Surrogate-model predictions

compound & method & remark & result \\
\hline
tetragonal AgTaF6(001) grown on NaCl-type NaI(100) & surrogate r2SCAN+rVV10 & - & separation work 0.55 J m⁻² \\
P4/mmm NbIr(101) on R-3 CaSnO3(10-14) & surrogate r2SCAN+rVV10 & this method failed a lab check: work of separation & separation work 2.07 J m⁻² \\
LiF(001) (rock salt type) with a V(110) overlayer & surrogate r2SCAN+rVV10 & this method failed a lab check: a work of adhesion's change between two substrates & ideal work of separation (W_sep) 0.34 J m⁻² \\
hexagonal Pt2B(0001) grown on orthorhombic YSi(010) & surrogate r2SCAN+rVV10 & - & separation work 3.23 J m⁻² \\
C49 ZrSi2(010) grown on tetragonal Zr3Si(100) & surrogate r2SCAN+rVV10 & - & separation work 3.52 J m⁻² \\
hexagonal MoS2(0001) grown on tetragonal InPS4(100) & surrogate r2SCAN+rVV10 & - & separation work 0.19 J m⁻² \\
I4/mcm Ni2B(110) on P213 PtAl(100) & surrogate r2SCAN+rVV10 & - & separation work 3.59 J m⁻² \\
NaCl-type InTe(111) grown on hexagonal Ti2AlC(0001) & surrogate r2SCAN+rVV10 & - & separation work 2.74 J m⁻² \\
TiSi2(010) (Cmcm) grown on rhombohedral MgCN2(01-12) & surrogate r2SCAN+rVV10 & this method failed a lab check: work of separation & separation work 1.05 J m⁻² \\
YSi(111) (CrB type) with an Ir(111) overlayer & surrogate r2SCAN+rVV10 & this method has passed no lab check, and failed one on pairs that react & ideal work of separation (W_sep) 3.98 J m⁻² \\
TiAl-terminated Ti3AlC(001) (antiperovskite type) with an Al(001) overlayer & surrogate r2SCAN+rVV10 & this method has passed no lab check, and failed one on pairs that react & ideal work of separation (W_sep) 2.49 J m⁻² \\
L12 NbRh3(100) grown on monoclinic Ga2O3(100) & surrogate r2SCAN+rVV10 & this method failed a lab check: work of separation & separation work 1.38 J m⁻² \\